crystal & space group & system & theory & result \\
\hline
Er$_{3}$Ta$_{2}$B$_{13}$Rh$_{4}$ & P4/mmm & - & ML-r2SCAN meta-GGA & absorptive part of the interband relative permittivity at 1.25 eV 28.1 \\
Pt(110) [Fm$\bar{3}$m]/Cu$_{2}$O(110) [Pn$\bar{3}$m] & - & - & ML-r2SCAN+rVV10 & shortest nearest-neighbour distance across the interface 2.12 Å \\
SrPt$_{3}$Bi & Imma & - & ML-r2SCAN meta-GGA & absorptive part of the interband relative permittivity at 5 eV 5.93 \\
Ba$_{6}$Sr$_{6}$GaAg$_{6}$ & Pmmn & - & ML-r2SCAN meta-GGA & absorptive part of the interband relative permittivity at 1.5 eV 15.3 \\
Zn$_{2}$As$_{2}$O$_{7}$ & P$\bar{3}$ & - & ML-r2SCAN meta-GGA & total magnetic moment per atom 0.000 Bohr magnetons per atom \\
P$_{2}$H$_{8}$AuClN$_{4}$S$_{2}$ & C2/c & - & ML-HSE06 hybrid DFT & estimated smallest same-k valence-to-conduction gap with SOC 4.07 eV \\
Ag$_{2}$Co$_{2}$Cu$_{3}$ & R3m & - & ML-r2SCAN meta-GGA & reflectivity for light of wavelength 450 nm 59.4 % \\
SiBa2S4 & Fddd & - & ML-r2SCAN meta-GGA & electronic band gap at the r2SCAN level without SOC 3.15 eV \\
Ti$_{5}$Ga$_{3}$ & P6$_{3}$/mcm & - & ML-r2SCAN meta-GGA & phonon contribution to the Helmholtz free energy (T = 100 K) 33.8 meV/atom \\
AlFe$_{2}$TiN$_{4}$ & R$\bar{3}$m & - & ML-r2SCAN meta-GGA & DOS(E$_{F}$) 0.255 per eV per atom \\
RbTiIO$_{6}$ & P6$_{3}$22 & at 300 K & ML-r2SCAN meta-GGA & phonon thermal conductivity κ$_{ph}$ in grains of size 100 nm 2.86 W m⁻¹ K⁻¹ \\
Fe$_{4}$Ni$_{2}$O & Fd$\bar{3}$m & - & ML-r2SCAN meta-GGA & phonon contribution to the Helmholtz free energy (T = 298 K) 6 meV/atom \\